Estimates for ideal, clean interfaces

tetragonal Ta$_2$Ni(101)/tetragonal TiAl$_3$(101) stack / ML-predicted r2SCAN+rVV10 / interfacial work of separation 4.85 J/m^2
hexagonal TiB$_2$(10$\bar{1}$1)/antiperovskite Ti$_3$InN(100) stack / ML-predicted r2SCAN+rVV10 / interfacial work of separation 3.84 J/m^2
Pm-3m Ti3AlN(100) on I4/m Ba2CaWO6(001) / ML-predicted r2SCAN+rVV10 (remark: this method failed a lab check: work of separation) / interfacial work of separation 2.94 J/m^2
tetragonal CoSn$_2$(100)/bcc Nb(110) stack / ML-predicted r2SCAN+rVV10 / interfacial work of separation 2.65 J/m^2
β-WP$_2$(111)/cubic BeS(110) stack / ML-predicted r2SCAN+rVV10 (remark: this method failed a lab check: work of separation) / interfacial work of separation 0.69 J/m^2
Pnma Pt3Ge2(001) on Fm-3m YH2(111) / ML-predicted r2SCAN+rVV10 / interfacial work of separation 1.81 J/m^2
P6/mmm LaZn5(10-10) on I4/mmm ZrH2(101) / ML-predicted r2SCAN+rVV10 / interfacial work of separation 1.93 J/m^2
orthorhombic Ca$_2$SiO$_4$(100)/trigonal MgAl$_2$C$_2$(10$\bar{1}$1) stack / ML-predicted r2SCAN+rVV10 / interfacial work of separation 1.52 J/m^2
rhombohedral RbLuS$_2$(10$\bar{1}$4)/rhombohedral BaTiO$_3$(11$\bar{2}$0) stack / ML-predicted r2SCAN+rVV10 / interfacial work of separation 0.98 J/m^2
monoclinic TaSb$_2$(10$\bar{1}$)/tetragonal Ta$_5$Si$_3$(110) stack / ML-predicted r2SCAN+rVV10 / interfacial work of separation 2.67 J/m^2
hexagonal WC(10$\bar{1}$1)/tetragonal AgGaS$_2$(110) stack / ML-predicted r2SCAN+rVV10 (remark: this method failed a lab check: work of separation) / interfacial work of separation 2.25 J/m^2
tetragonal YB$_4$(100)/tetragonal MnIr(110) stack / ML-predicted r2SCAN+rVV10 / interfacial work of separation 3.36 J/m^2